Machine-learning estimates, not calculations

Pm-3m MgAg(110) on Ia-3 Pr2O3(110) by ML-predicted r²SCAN+rVV10 (remark: this method failed a lab check: work of separation) → work per unit area to separate the interface into two free surfaces 1.13 J/m²
W(100) [Pm$\bar{3}$n] grown on TiSi(210) [Pnma] by ML-predicted r²SCAN+rVV10 → work per unit area to separate the interface into two free surfaces 4.61 J/m²
TbAs(100) [Fm$\bar{3}$m] grown on AlF$_3$(10$\bar{1}$4) [R$\bar{3}$c] by ML-predicted r²SCAN+rVV10 (remark: this method failed a lab check: work of separation) → work per unit area to separate the interface into two free surfaces 0.78 J/m²
Ti$_2$O$_3$(01$\bar{1}$2) [R$\bar{3}$c] grown on WC(10$\bar{1}$0) [P$\bar{6}$m2] by ML-predicted r²SCAN+rVV10 → work per unit area to separate the interface into two free surfaces 3.04 J/m²
P-6m2 ZrTe(11-20) on Pm-3m LaCd(100) by ML-predicted r²SCAN+rVV10 → work per unit area to separate the interface into two free surfaces 1.69 J/m²
Ti$_3$SiC$_2$(0001) [P6$_3$/mmc] grown on LaCd(100) [Pm$\bar{3}$m] by ML-predicted r²SCAN+rVV10 → work per unit area to separate the interface into two free surfaces 3.21 J/m²
Be(0001) on Ga2O3(11−20) (corundum structure) by ML-predicted r²SCAN+rVV10 (remark: this method failed a lab check: a work of adhesion's change between two substrates) → reversible work per unit area to separate the interface into two free surfaces 2.26 J/m²
Nb(110)/Ta-terminated tungsten carbide-type TaN(10$\bar{1}$1) stack by ML-predicted r²SCAN+rVV10 (remark: this method has passed no lab check, and failed one on pairs that react) → reversible work per unit area to separate the interface into two free surfaces 4.58 J/m²